Surrogate-model predictions for materials that may not exist:

[ML-r²SCAN+rVV10] CaErC9F17 (R3, No. 146): compression modulus = 13.4 GPa
[ML-r²SCAN+rVV10] Ti3AlN(100) deposited on InP(110) (remark: this method failed a lab check): W_sep = 2.01 J m⁻²
[ML-r²SCAN] AgZn6Ga17O32 (P-42m, No. 111), V_O^×, O-rich chemical potentials: formation energy E_f = 3.57 eV
[ML-r²SCANh] CaBe2Sb2 (P-3m1, No. 164): estimated E_gap = 0.86 eV
[ML-r²SCAN with HSE06 band edges] Mg6SeS5 (C2/m), Al on Mg's site, in the growth that favours it most (remark: further charges may be stable): formation energy (EF = Eg/2) = -0.02 eV
[ML-r²SCAN+rVV10] LiAg7Al8S16 (I-4, No. 82): effective mass (holes) = 2.87 m_0
[ML-HSE] MgCu7O8 (Cm, No. 8), Al_Mg (remark: further charges may be stable): (+/0) charge transition level above the VBM = 2.09 eV
[ML-r²SCAN] SrTaVSb6 (C222, No. 21): shear modulus = 28.6 GPa
[ML-r²SCAN+D3] amorphous S10Sb19Se61Si10 (remark: a learned potential made the glass): ΔE_form = -0.20 eV/atom
[ML-HSE] Ca5Y4Al6AgSn (P-6m2, No. 187): estimated E_gap = 0.00 eV
[ML-r²SCAN with HSE06's shift] amorphous Pb62Zr34Ba4 oxide (remark: a learned potential made the glass; this method failed a lab check): estimated Tauc band gap = 2.89 eV
[ML-r²SCAN+U] CrNbMoO6 (C2/c, No. 15): effective mass (holes) = 2.52 m_0
[ML-HSE] FeAlNbO5 (C2/c): estimated E_gap = 2.18 eV
[ML-HSE] Li5SbMgSn5O16 (C222_1, No. 20): estimated E_gap = 4.23 eV
[ML-r²SCAN] VCrCoPt (Pmmm, No. 47): estimated E_gap = 0.00 eV
[ML-r²SCAN] amorphous B0.36Ti0.24Ba0.22Zr0.18O1.6 (remark: a learned potential made the glass): static dielectric constant ε0 = 13.3
[ML-r²SCAN+D3] amorphous As22Se42Te36 (remark: a learned potential made the glass): estimated electronic band gap ignoring tail states = 1.21 eV
[ML-r²SCAN] Zn2ScGaO5 (Ima2, No. 46): ε_elec from r2SCAN = 4.08
[ML-r²SCAN+U] SrLa2Fe3O9 (P2_1/c, No. 14): plasma frequency ωp = 1.95 eV
[ML-r²SCAN] K3LuF2Br4(100) surface (P2_1/c, No. 14): ionization potential = 6.37 eV
[an ML model of a learned potential] amorphous Si49Mn33Y18 oxide: density (d) = 3.23 g/cm^3
[ML-HSE] amorphous Ge26Sb18Se56 (remark: a learned potential made the glass): estimated electronic band gap ignoring tail states = 1.89 eV
[ML-r²SCAN] HfNiP (P3m1): average linear thermal expansivity at room temperature = 9.1 ppm/K
[ML-r²SCAN+rVV10 with HSE06 band edges] Fm-3m NaI(100) on Fm-3m PbSe(100): valence band offset Ev(NaI) − Ev(PbSe) = -1.75 eV